Estimated by a model fitted to DFT

surrogate HSE06 run on baddeleyite-type HfO2, hafnium in place of one oxygen atom next to lanthanum in place of one hafnium atom (remark: shallow levels aren't counted) finished: thermodynamic -1/-2 level above the valence band = 5.09 eV